Values estimated by a neural network for real and hypothetical materials (not calculations).

[ML-DFT (r2SCAN)] In2RbK2BSe6 in P63mc, (10-13) slab: filled surface states above valence top = 0.537 eV
[ML-r2SCAN+rVV10] HgCdTe2 in Cm, (30-1) surface: filled surface states above valence top = 0.190 eV
[ML-DFT (r2SCAN)] Zn2GaSbN4 in Pmn21, (010) surface: filled surface states above valence top = 0.115 eV
[ML-DFT (r2SCAN)] double perovskite TaInSr2O6, (110) slab: filled surface states above valence top = 0.68 eV
[ML-DFT (r2SCAN)] alpha-ZrBa2F8, (100) slab: filled surface states above valence top = 0.259 eV
[ML-r2SCAN+rVV10] CoCuS2 in R-3m, (0001) slab: filled surface states above valence top = 0.270 eV
[ML-DFT (r2SCAN)] SnSr7N6 in Pbcn, (021) slab: filled surface states above valence top = 0.201 eV
[ML-DFT (r2SCAN)] CaGeO3 in Pm-3m, (100) surface: filled surface states above valence top = 0.286 eV
[ML-r2SCAN+rVV10] Ga4NdNaS8 in Fddd, (001) slab: filled surface states above valence top = 0.288 eV
[ML-r2SCAN+U] V2CaO4 in Fd-3m, (100) slab: filled surface states above valence top = 0.244 eV
[ML-DFT (r2SCAN)] cadmium peroxide in Pa-3, (201) slab: filled surface states above valence top = 0.214 eV
[ML-DFT (r2SCAN)] NiTa4O11 in P6322, (10-10) surface: filled surface states above valence top = 0.59 eV
[ML-DFT (r2SCAN)] C5H8N4O in P21/c, (010) slab: filled surface states above valence top = 0.184 eV
[ML-r2SCAN+rVV10] Bi3LaS6 in P21/m, (10-2) surface: filled surface states above valence top = 0.220 eV
[ML-DFT (r2SCAN)] BiMg2O6As in Cmcm, (021) slab: filled surface states above valence top = 0.86 eV
[ML-DFT (r2SCAN)] chromium(III) oxide in P3121, (01-11) slab: filled surface states above valence top = 0.501 eV
[ML-DFT (r2SCAN)] Br3LaC3N3 in P63/m, (0001) slab: filled surface states above valence top = 0.226 eV
[ML-r2SCAN+U] MnCrTiO7 in P-3, (01-11) surface: filled surface states above valence top = 0.480 eV
[ML-DFT (r2SCAN)] Nb9O21(VO4) in I-4, (120) surface: filled surface states above valence top = 0.85 eV
[ML-DFT (r2SCAN)] InGe2TaO8 in I-4m2, (100) slab: filled surface states above valence top = 0.489 eV
[ML-r2SCAN+U] CrWN5P in P-1, (010) slab: filled surface states above valence top = 0.194 eV
[ML-DFT (r2SCAN)] CaGe(AsO4)2 in C2/m, (100) surface: filled surface states above valence top = 0.82 eV
[ML-DFT (r2SCAN)] GaLa3O6 in Cmc21, (010) slab: filled surface states above valence top = 0.434 eV
[ML-DFT (r2SCAN)] ZnMgLa2S5 in Cmc21, (100) slab: filled surface states above valence top = 0.201 eV